# Learned estimates of DFT results for real and hypothetical materials (not first-principles results)

| Crystal | Symmetry | Case | Method | Remark | Result |
|---|---|---|---|---|---|
| Na4Au2Pt2GeMg | P2/m | - | ML-r2SCAN | - | modulus of elasticity in shear 21.1 GPa |
| NiV7Br12 | P1 | - | ML-r2SCAN+rVV10 | - | effective hole mass 15.6 m_0 |
| Mo2HCuN4O2 | C2 | - | ML-r2SCAN+rVV10 | - | CBM effective mass 1.41 m_0 |
| CGSe | I-42d | migration of the selenium vacancy, ion charge: -2, path: the easiest | ML-r2SCAN+rVV10 on a learned potential's paths | - | Em 1.07 eV |
| Tl2S | P31m | (10-13) surface | ML-r2SCAN | - | IP 4.25 eV |
| SnV4O12 | C2 | - | ML-r2SCAN | - | optical permittivity ε_opt 3.78 |
| Na2CdZrSe4 | P2/m | - | ML-r2SCAN+rVV10 | - | CBM effective mass 0.53 m_0 |
| Hg0.4375Mg0.5625S0.875Te0.125/InxAl1−xP (x = 0.25) on a (001) GaAs0.75Sb0.25 substrate | - | - | ML-HSE06+SOC | this method failed a lab check | valence-band edge of the first layer above that of the second layer -0.37 eV |